Surrogate-model predictions for possibly hypothetical materials

a stack with a mixed oxide of indium (50%) and samarium (50%) between amorphous SiO₂ and amorphous HfO₂ was studied in ML-DFT-r2SCAN (remark: a learned potential made the glass; this method failed a lab check; the HfO2 is largely crystalline), where its threshold voltage shift equals -0.32 V.
a (001)-oriented CsCd₂ScHf₂S₈ surface [No. 17] was studied in ML-r2SCAN+rVV10, where its ionization energy equals 3.8 eV.
Within ML-DFT-r2SCAN, the Ca-In-Bi compound CaInBi₂ [No. 139] is found to have a K0 of 38 GPa.
Within ML-DFT-r2SCAN, Mg₁₅Zn₃InCuS₂₀ [No. 121] is found to have an electron effective mass of 0.3 m₀.
The (001) facet of cesium manganese zinc arsenide CsMnZnAs₂ [No. 62] was studied in ML-DFT-r2SCAN, where its vacuum work function equals 2.5 eV.
The (0001) facet of sodium beryllium phosphide Na₄BeP₂ [No. 166] was studied in ML-r2SCAN+rVV10, where its γ_surf equals 0.3 J/m^2.
The (100) facet of Ti-Nb-Cu compound TiNbCu [No. 11] was studied in ML-DFT-r2SCAN, where its vacuum work function equals 3.9 eV.
Within ML-r2SCAN+rVV10, the rubidium tin bromide Rb₆SnBr₈ [No. 225] is found to have an electron effective mass of 1.0 m₀.
Within ML-DFT-HSE06, CaBiO2F [P-43m] is found to have a predicted band gap of 4.3 eV.
A Hᵢ center in barium difluoride [No. 62] was studied in ML-DD-RSH-CAM (remark: further charges may be stable), where its donor level (+/0) above Ev equals 7.8 eV.
The (001) facet of Pd-Cu-Au compound Pd₂Cu₂Au [No. 12] was studied in ML-DFT-r2SCAN, where its γ_surf equals 1.5 J/m^2.
the strontium bismuth telluride Sr₃Bi₄Te₉ [No. 33] was studied in ML-DFT-HSE06, where its predicted band gap equals 1.1 eV.
TeWSe4O12 [P4322] was studied in ML-DFT-r2SCAN, where its mean κ_lat at 300 K with no phonon–isotope scattering (r2SCAN phonon BTE) equals 1.0 W/m-K.
the interface between crystalline HfN and amorphous HfO₂ was studied in ML-DFT-r2SCAN (remark: a learned potential made the glass; this method failed a lab check), where its EWF equals 3.5 eV.
Within ML-HSE06+SOC, In₀.₃₁₂₅Al₀.₆₈₇₅P/In₀.₂₅Ga₀.₇₅P on a (001) GaAs substrate (remark: this method failed a lab check) is found to have a conduction band discontinuity ΔEc (positive if higher in the second layer) of 0.2 eV.
Within ML-r2SCAN+rVV10, melt-quenched amorphous Zr₀.₅₄La₀.₄₆O₀.₈₆₇N₀.₆₀₂ (remark: a learned potential made the glass) is found to have a volumetric mass density of 5.8 g/cc.